ML estimates for real and hypothetical materials

ML-r2SCAN run on Ag₃Ca₃Ga₈ (#71), one silver and one gallium atom with their lattice sites swapped, charge: 0 finished: ΔE for site exchange of a nearby atom pair = 0.17 eV
ML-r²SCAN+rVV10 run on Ti₃₁Si₁₆S₅₃ glass (remark: a learned potential made the glass) finished: mass density (ρ) = 3.00 g cm⁻³
ML-HSE06+SOC run on GaAs/In0.25Al0.75As0.625P0.375 on Si0.75Ge0.25(001) (remark: this method failed a lab check) finished: VBO (first layer relative to the second layer) = 0.53 eV
ML-HSE06+SOC run on InₓGa₁₋ₓP (x = 0.75)/Si₁₋ₓGeₓ (x = 0.53125) interface, coherently strained to (001)-oriented Si₀.₇₅Ge₀.₂₅ (remark: this method failed a lab check) finished: CBO (second layer relative to the first layer) = -0.03 eV
ML-r2SCAN run on HfO₂ with a NiCu overlayer (remark: a learned potential made the glass) finished: unrelaxed W_sep = 1.58 J/m²
ML-r²SCAN+rVV10 with HSE06 band edges run on film of hexagonal MoP(10-10) on tetragonal MgSiAs₂(110) (remark: this method failed a lab check) finished: n-type barrier height = 0.69 eV
ML-r²SCAN+rVV10 with HSE06 band edges run on orthorhombic PdSe₂(001) covered by orthorhombic BaCl₂(101) finished: VBO (film relative to the substrate) = -2.87 eV
ML-r²SCAN+rVV10 run on Ge₂₂Si₇₈ glass (remark: a learned potential made the glass) finished: energy of formation from the elements = 0.20 eV atom⁻¹